Calculated results with some random noise added

approximate r2SCAN run on AlN (P63mc), interstitial S atoms, q = 0, wurtzite finished: long-range migration barrier (in all three dimensions) = 1.13 eV